A fitted model's guesses for materials that may not exist (not first-principles results)

[ML-r2SCAN] HfTaNbV (C2/c): interband ε2 at 1.25 eV = 36.0
[ML-r2SCAN with HSE06's shift] amorphous 71SiO2-29Ta2O5 (mol%) (remark: a learned potential made the glass; this method failed a lab check): refractive index n at λ = 633 nm = 1.741
[ML-r2SCAN] HoCr2B6 (Immm): λ_dip (reflectance) = 453 nm
[ML-r2SCAN+rVV10] Cs6Zr7I9Br21 (P2): estimated Eg (with SOC) = 0.50 eV
[ML-r2SCAN] Hf3V4Ag (P4/mmm): interband ε2 at 2 eV = 20.2
[ML-r2SCAN] Cs3Y20NiAu42 (P4/mmm): interband ε2 at 0.5 eV = 69
[ML-r2SCAN] Sc11Nb (P2_1/m): lightness (L*) = 77.4
[ML-r2SCAN+rVV10 shifted to the HSE06 gap] Ge8H8N2S (P-1): n at 589 nm = 2.88
[ML-r2SCAN] TaCo2Rh (Ama2): lowest plasmon energy = 13.8 eV
[ML-r2SCAN+rVV10] PtCoZnP (R3m): best-axis ρλ = 12.8 ×10⁻¹⁶ Ω m²
[ML-r2SCAN + SOC] RaTiSi2O7 (C2): hole-band spin splitting = 0.25 meV
[ML-r2SCAN] CaPtZnP2 (Imm2): interband ε2 at 5 eV = 8.6
[ML-r2SCAN] Au3Ti2Al18 (Fd-3m): λ_dip (reflectance) = 481 nm
[ML-r2SCAN] SrPd2ZnGa (I-4m2): R(550 nm) = 66.3 %
[ML-r2SCAN] Mg6IO8Br (Fm-3m): n-type DOS effective mass = 0.96 m₀
[ML-r2SCAN] Sc24Al3AgPt8 (R-3): bulk resistivity × electron mean free path = 41.5 ×10⁻¹⁶ Ω m²
[ML-r2SCAN+rVV10] Sr4ThSn3Sb7 (I4/mcm): volume-specific absorption cross-section σ_abs/V of a small sphere in H₂O (400–700 nm) = 13.3 μm²/μm³
[ML-r2SCAN] Mg6As5Ge (Cmmm): interband ε2 at 1.25 eV = 5.71
[ML-r2SCAN+U] SrSc2CuO5 (Pnma): D_calc = 4.93 g/cm^3
[ML-r2SCAN] Ba2CuSb3 (Fmmm), T = 300 K: median phonon scattering time for heat-carrying modes = 8.8 ps
[ML-r2SCAN+rVV10 shifted to the HSE06 gap] HgCd4Ga2Se8 (P2): estimated absorption onset relative to the band gap = 0.071 eV
[ML-r2SCAN+U] CaTiGeO4 (Pnma): widest gap in the phonon density of states = 24 cm-1
[ML-r2SCAN] YbSnI4 (C2/m): non-SOC r2SCAN band gap = 0.32 eV
[ML-r2SCAN] PbPt(SrO3)2 (R-3): ZPVE = 52.3 meV atom⁻¹
[ML-r2SCAN+rVV10] Rb3NdAs2S8 (C2/c) (remark: 4f levels left out): estimated volume deformation potential of the band gap aV = 1.34 eV
[ML-r2SCAN] BaCa2Pt7Ni2 (R-3m): density of states at the Fermi level = 0.466 per eV per atom
[ML-r2SCAN+rVV10] RuAl(110) on top of Zr-terminated Zr2SnC(0001) (211 MAX structure) (remark: this method failed a lab check): Young–Dupré contact angle = 49 °
[ML-r2SCAN shifted to the HSE06 gap] MoTe2O7 (P2_1/c): estimated absorption onset relative to the band gap = 0.069 eV
[ML-r2SCAN+rVV10 shifted to the HSE06 gap] bismuth(III) oxychloride (Pnma): refractive index at 589 nm for light polarized along c = 2.35
[ML-r2SCAN] SrGeSeO6 (P-31c), T = 300 K: off-diagonal contribution to lattice thermal conductivity in percent = 2.7
[ML-r2SCAN] lanthanum tungsten nitride (P-1): F_vib(200 K) = 53.9 meV atom⁻¹
[ML-r2SCAN] KCa3SbO6 (R-3c): n = 1.83